## Ca₂ZnN₂(001) on a ZnGeAs₂(110) substrate
ML-r2SCAN+rVV10 with HSE06 band edges results
valence offset (film less substrate): 0.16 eV